Neural-network predictions for real and hypothetical materials (not simulated directly)

## SrAg2S2 (I41/amd)
ML-DFT-r2SCAN results
εs: 12.6

## elpasolite Cs2KBiF6
ML-DFT-r2SCAN results
εs: 9.7

## Be4ZnSi2N6O8 (R-3)
ML-DFT-r2SCAN results
εs: 6.47

## NbVCrO6 (P-1)
ML-r²SCAN+U, with HSE06's ε∞ results
εs: 26.5